# Estimates from a network trained on simulations (not simulated directly)

formula, space group, case, method, remark, result
N12W4Zr3, I-4, -, "ML-r2SCAN, without spin-orbit coupling, over all directions", -, mean electron mass 0.80 electron masses
BiHf7Si7O27(BO3)(O2), Pm, -, ML-r2SCAN+rVV10, -, energy of formation -3.21 eV per atom
O17V2W4, P1, -, ML-DFT-r2SCAN, -, energy of formation -2.32 eV per atom
Pb2S8Zr3, C2/m, -, ML-r2SCAN+rVV10, -, mean electron mass 0.72 electron masses
junction between AlxGa1−xP (x = 0.0625) and AlAs on a (001) GaP0.9375Sb0.0625 substrate, -, -, ML-HSE06 + SOC, this method failed a lab check, hole barrier from the first layer into the second -0.09 eV
"a-BaO-HfO2 (40 mol% HfO2, balance BaO)", -, -, ML-r2SCAN+rVV10, a learned potential made the glass, formation energy -3.38 eV/atom
C2H6O2, P212121, "interstitial C (C(i)) diffusion, ion charge: 1, path: the easiest", ML-r2SCAN on a learned potential's paths, -, migration barrier 0.50 eV
P4/nmm PrOBr(001) on a Pnma YF3(010) substrate, -, -, ML-r2SCAN+rVV10, this method failed a lab check, work of separation 0.29 J/m²
"W3Ru/Al2O3 stack, interfacial oxygen 7 nm⁻²", -, -, ML-DFT-r2SCAN, a learned potential made the glass, unrelaxed work of separation 1.80 J/m²
a-Si0.61B0.39O1.16N0.43, -, -, ML-r2SCAN with HSE06's shift, a learned potential made the glass; this method failed a lab check, estimated Tauc gap 5.55 eV
Ba2Cu5Sc3Si5, Pnma, (100) surface plane, ML-DFT-r2SCAN, -, surface energy 1.08 J/m²
"amorphous SiO2/HfO2 with a mixed-oxide dipole layer (50% Al, 50% Pr)", -, -, ML-DFT-r2SCAN, a learned potential made the glass; this method failed a lab check; the HfO2 is largely crystalline, threshold shift -0.328 V